Estimates, from a fitted model

Columns: ML-estimated photoelectric work function [eV]; ML-estimated formation enthalpy [eV/atom]; ML-estimated thermal conductivity [W/(m K)]; ML-estimated volume per atom [Å³]
YbDyAl3AgSn4, 4.03 -0.44 15.8 22.9
Cs7Bi2Te2Br21, 5.02 -1.3 0.249 37.4
Nb4Pd0.2SiSb1.9Sn0.1, 4.42 -0.50 7.5 18.61
FSn2, 4.32 -1.1 24.4 22.5
La0.96Gd0.04B6.09, 2.84 -0.54 81 10.26
AlOTe, 4.63 -1.8 15.7 19.14
K2Nb3Te5, 2.73 -0.76 2.03 27.6
Dy2Ni12N7, 4.44 -0.38 5.9 10.68
Te1.85Sb0.3Bi1.7Se1.15, 5.09 -0.21 0.81 31.6
FeTe0.98Se0.02, 4.83 -0.13 3.23 21.5
TbTeI, 4.69 -1.6 1.36 37.7
YbNiPb3, 3.58 -0.31 17.3 24.6
Cr0.7V0.3, 4.49 -0.01 44.1 12.56
Cs2SI6, 4.84 -0.74 0.52 42.0
NbSb2O2F14, 6.73 -2.3 1.29 15.51
Nb0.15Mo0.85, 4.39 -0.07 114 15.82
Tm2CuO4, 5.05 -3.1 5.8 12.00
Tl(AgTe)2, 4.74 -0.16 4.89 27.3
SnH6CNF3, 4.92 -1.0 1.07 10.12
LuB6, 4.87 -0.41 42.4 9.52
SbNF2, 5.41 -1.2 1.61 16.58
Ti0.5W0.5C, 4.21 -0.61 36.4 10.15
GeSiN2Cl5Br3, 5.39 -0.67 0.96 29.4
Sm0.5Nd0.5B6.2, 3.01 -0.47 53 9.87